Machine-learning estimates, not calculations

Formula  Space group  Case  Functional  Migration barrier [eV]
diamond-cubic Si  Fd-3m  Ga interstitial migration, q=0  ML-r²SCAN  1.07
bixbyite Sc2O3  Ia-3  diffusion of Sc-site W via Sc vacancies, q=0  ML-r²SCAN  3.28
3C-SiC  F-43m  Mg interstitial migration, q=0  ML-predicted HSE06  1.93
wurtzite ZnO  P63mc  diffusion of O-site Te via O vacancies, q=0  ML-estimated r²SCAN  2.78
hexagonal La2O3  P-3m1  diffusion of O-site I via O vacancies, q=+1  ML-estimated r²SCAN  2.9
diamond-cubic Ge  Fd-3m  Si interstitial migration, q=+2  surrogate r²SCAN  1.07
α-quartz SiO2  P3221  Se interstitial migration, q=0  estimated r²SCAN  0.62
GeO2  P42/mnm  Pd migration by the interstitial mechanism, rutile, charge 0  ML-estimated r²SCAN  0.39
polar orthorhombic HfO2  Pca21  N interstitial migration, q=-3  ML-r²SCAN  1.28
zinc-blende ZnSe  F-43m  Ge interstitial migration, q=-2  surrogate r²SCAN  0.89
SnO2  P42/mnm  Sb migration by the vacancy mechanism, rutile, on Sn's site, paired with a vacancy of Sn, charge -3  estimated r²SCAN  3.1
bixbyite In2O3  Ia-3  diffusion of In-site As via In vacancies, q=-1  ML-predicted r²SCAN  2.68